compound	space group	theory	result
SbOCl	C2/m	ML-r2SCAN+rVV10	E_CB2 − E_CB1 0.67 eV
tetragonal Ba4CaMg	No. 123	ML-r²SCAN	atomization energy per atom 2.00 eV per atom